Learned estimates of DFT results for materials that may not exist (not simulated directly):

[ML-r2SCAN] V2WCr2As4 [C2/m]: ħω_p = 1.88 eV